{"formula": "AlCoO2(OH)2", "sg": "Pm", "xc": "ML-HSE06, on the structure from r²SCAN+U", "electronic permittivity": 3.87}
{"formula": "cubic K2LiTaO4", "sg": "Pm-3n", "xc": "ML-PBE0", "electronic permittivity": 2.44}
{"formula": "orthorhombic CaCuScSeS2", "sg": "Cmcm", "xc": "ML-r²SCAN and r²SCAN+rVV10", "electronic permittivity": 7.35}
{"formula": "monoclinic CoMn(PO4)2", "sg": "P2_1/m", "xc": "ML-r²SCAN", "electronic permittivity by r2SCAN": 4.40}
{"formula": "orthorhombic KCuThSeS2", "sg": "Cmcm", "xc": "ML-r²SCAN and r²SCAN+rVV10", "electronic permittivity": 5.29}
{"formula": "Ca5SiSn3CN10", "sg": "P-421m", "xc": "ML-r²SCAN", "electronic permittivity by r2SCAN": 5.31}
{"formula": "tetragonal CsMnAs", "sg": "P4/nmm", "xc": "ML-r²SCAN+rVV10 and HSE06", "electronic permittivity": 7.03}
{"formula": "KInCl4", "sg": "Pnna", "xc": "ML-r²SCAN and r²SCAN+rVV10", "electronic permittivity": 2.64}